Task: estimate the ML-r2SCAN with HSE06 band edges result for a TiIr/6H-SiC(000-1) Schottky junction (remark: this method failed a lab check).
Answer: n-type Schottky barrier 0.96 eV

Q: What does ML-DFT-r2SCAN give for LaYSn6 in P42/mmc?
A: The bulk modulus B_0 is 61 GPa.

Task: estimate the ML-DFT-r2SCAN result for CaAgAu in C2/m.
Answer: elastic shear modulus 19.1 GPa

Q: What does ML-r2SCAN+rVV10 give for a film of Fm-3m SrS(100) on R-3c LaAlO3(01-12) (remark: this method failed a lab check)?
A: The ideal work of separation (W_sep) is 0.88 J m-2.

Q: What does ML-r2SCAN+D3 give for the (001) surface of (NO)(ScF4) in P212121?
A: The ionization potential is 8.74 eV.

Q: What does ML-DFT-HSE06 give for C9H6CoN8O2 in C2?
A: The estimated band gap E_g is 3.46 eV.

Task: estimate the ML-r2SCAN+rVV10 result for N-terminated tungsten carbide-type TaN(0001) covered by Mo(110) (remark: this method failed a lab check).
Answer: separation work 5.82 J m-2

Task: estimate the ML-DFT-r2SCAN result for BaIn2Sn2 in I4/mmm.
Answer: elastic shear modulus 9.3 GPa

Q: What does ML-HSE06+SOC give for the InxGa1−xAs (x = 0.25)/Al0.125Ga0.875As0.6875Sb0.3125 heterojunction on a (001) InP substrate (remark: this method failed a lab check)?
A: The conduction band step from In0.25Ga0.75As to Al0.125Ga0.875As0.6875Sb0.3125 is 0.37 eV.

Task: estimate the ML-DFT-r2SCAN result for Y2Rh in P-3m1.
Answer: bulk modulus B_0 59 GPa

Q: What does ML-DFT-PBEsol give for Hf2Re in Cmcm?
A: The ΔE_f is -0.24 eV/atom.

Task: estimate the ML-DFT-r2SCAN result for V(O)[0] in tin(IV) oxide in P3121 (μ_O at the O-rich limit).
Answer: ΔE_f 2.82 eV

Task: estimate the ML-DFT-r2SCAN result for CaB12 in Fm-3m.
Answer: bulk modulus B_0 202 GPa

Q: What does ML-DFT-r2SCAN give for a ZrGa/InAlP2(001) Schottky junction?
A: The energy per unit interface area is -0.43 J m-2.

Task: estimate the ML-r2SCAN+rVV10 with HSE06 band edges result for Fm-3m BaSe(100) with a Pm-3m YZn(100) overlayer (remark: this method failed a lab check).
Answer: n-type Schottky barrier 0.25 eV

Task: estimate the ML-HSE06 with spin-orbit coupling where it matters, over all directions result for Au3PSe4 in P-3m1.
Answer: electron effective mass 0.34 m0

Task: estimate the ML-DFT-r2SCAN result for AgY2CuCl8 in P2/c.
Answer: estimated band gap E_g 2.47 eV

Q: What does ML-DFT-r2SCAN give for V(Se)[0] in Cu3AsSe4 in Pmn21 (μ_Se at the Se-rich limit)?
A: The ΔE_f is 0.97 eV.

Q: What does ML-r2SCAN+rVV10 with HSE06 band edges give for the CoSi2(110)/single-layer SnO junction (remark: this method failed a lab check)?
A: The n-type Schottky barrier is 1.59 eV.

Task: estimate the ML-DFT-r2SCAN result for Mn3Ir in Pm-3m (remark: without LO-TO splitting).
Answer: ω_max(Γ) 267 1/cm

Task: estimate the ML-r2SCAN+rVV10 with HSE06 band edges result for P212121 ZnO2H2(001) with a Pm-3m YMg(100) overlayer (remark: this method failed a lab check).
Answer: n-type Schottky barrier 0.48 eV

Q: What does ML-r2SCAN+rVV10 give for WB(112) covered by Nb(110) (remark: this method failed a lab check)?
A: The separation work is 4.82 J m-2.

Q: What does ML-DFT-r2SCAN give for V(N)[0] in Mg3Ni4Ge4N3 in I4/mmm (μ_N at the N-rich limit)?
A: The ΔE_f is 1.20 eV.

Task: estimate the ML-r2SCAN with HSE06 band edges result for a V3B2/AlSb(110) Schottky junction (remark: this method failed a lab check).
Answer: n-type Schottky barrier 0.81 eV

Q: What does ML-DFT-r2SCAN give for amorphous B0.69Bi0.31O1.5 (remark: a learned potential made the glass)?
A: The static dielectric constant ε_0 is 10.8.

Q: What does ML-r2SCAN+rVV10 with HSE06 band edges give for Pnma Ca2SiO4(100) deposited on Fm-3m BaSe(100)?
A: The valence band step from BaSe to Ca2SiO4 is -1.99 eV.

Task: estimate the ML-DFT-PBEsol result for LiRuSn2 in P4/mmm.
Answer: bulk modulus B_0 105 GPa

Task: estimate the ML-r2SCAN+rVV10 result for AuSi2S2 in C2/m (remark: without LO-TO splitting).
Answer: ω_max(Γ) 587 1/cm

Task: estimate the ML-r2SCAN+rVV10 result for P63/mcm Mn5Ge3(10-10) on P42/mnm TiO2(101) (remark: this method failed a lab check).
Answer: ideal work of separation (W_sep) 1.42 J m-2

Q: What does ML-DFT-r2SCAN give for the (111) Pb16HfTi15O48 surface in Fm-3m?
A: The ionization potential is 5.40 eV.

Task: estimate the ML-DFT-r2SCAN result for ScW4C5 in I4/m.
Answer: ħω_p (r²SCAN) 4.98 eV

Task: estimate the ML model of a learned potential result for amorphous Si62Al26Ti12 oxide.
Answer: mass density 2.38 g/cm^3